Estimates, from a fitted model

# ML-estimated energy gap [eV]; ML-estimated melting point [kelvin]
CoZr₂(ON)₂: 1.83 2133
Li₂Er₂SnBr₁₂: 3.23 722
Ag12Sb4O13: 2.24 887
Rb0.5K0.5I: 5.71 861
Ga₇.₉₅Si₀.₀₅Sb₂S₁₅: 2.84 1140
YPdSb₀.₉₇Sn₀.₀₃: 0.23 1727
In2MoO6: 3.00 1668
Ge₀.₉Sn₀.₁O₂: 4.41 1365
GdCoO₃: 1.27 2041
Ga4SiC4 [P63mc]: 2.06 1489
Tl₂WI₆: 1.25 728
Ba₀.₃Sr₀.₇TiO₃: 3.35 2043
LiLaGeS₄: 3.18 1304
K2PdBrCl3: 1.77 741
CsIn₅O₆: 2.24 1480
BaMgBi₀.₅Sc₀.₅F: 0.58 1365